These notes report only estimates from a machine-learned model of what the named methods would give, not calculations or measurements. Some random noise has been added.

Within ML-predicted r2SCAN, the segregation energy per atom (most stable interface position minus a position inside the semiconductor) for one Hf atom in an interstitial position at the SiGe(001) face beneath a layer of Ta2Si (remark: an idealized interface) comes to -3.66 eV.
Based on ML-predicted r2SCAN, the dopant segregation energy for the TiSi/Ge(111) heterointerface hosting C on a host lattice site (remark: an idealized interface) is estimated at about -1.12 eV.
Note on Sc at an interstitial site at the buried interface of Bi-covered Si(111) (remark: an idealized interface): segregation energy with ML-predicted r2SCAN is about -1.8 eV.
Estimated segregation energy (energy change on moving the dopant from inside the semiconductor to its most stable interface site) for interstitial B at the interface between FeB4 and SiGe(001) (remark: an idealized interface) (ML-predicted r2SCAN): -4.2 eV.
In ML-predicted r2SCAN, the interfacial segregation energy associated with a substitutional Sn atom at the Si(111) face beneath a layer of Pt2Si (remark: an idealized interface) is 0.1 eV.
For substitutional Bi on the Si site at an interface site in the ScAg (relaxed from COD 1509537)/SiGe(001) stack (remark: an idealized interface), the segregation energy (best interface site versus semiconductor bulk, negative values favour pile-up) expected from ML-predicted r2SCAN is -2.1 eV.
The segregation energy per dopant atom for C on the Si sublattice at the interface of amorphous Y0.8Al0.2O1.5 on Si(001) (remark: an idealized interface; a learned potential made the glass), according to ML-predicted r2SCAN, is about -1.17 eV.
Result for an interface between Ti3Rh5 (relaxed from COD 1523696) and Si(111) containing one H atom in an interstitial position (remark: an idealized interface), ML-predicted r2SCAN level, segregation energy (final minus initial energy as the dopant leaves the semiconductor interior for the best interface site): -0.9 eV.
The ML-predicted r2SCAN value of the segregation energy per atom (most stable interface position minus a position inside the semiconductor) for the TiAl2/Si(110) heterointerface hosting In on the Si sublattice (remark: an idealized interface) is -1.6 eV.
If you need the segregation energy (energy change on moving the dopant from inside the semiconductor to its most stable interface site) for the Cu_i defect at an interface site in the ZrH (relaxed from COD 1540981)/Si(110) stack (remark: an idealized interface), ML-predicted r2SCAN gives about -1.86 eV.
The value we adopt for the ML-predicted r2SCAN dopant segregation energy (best interface site relative to the semiconductor interior, negative if the interface is preferred) of an extra Cu atom between lattice sites at the interface between Ga (α-gallium) and Si(001) (remark: an idealized interface) is about -1.00 eV.
